a-B0.76Na0.24O1.26 by ML-r2SCAN+rVV10 (remark: a learned potential made the glass) -> density (d) 2.13 g/cm^3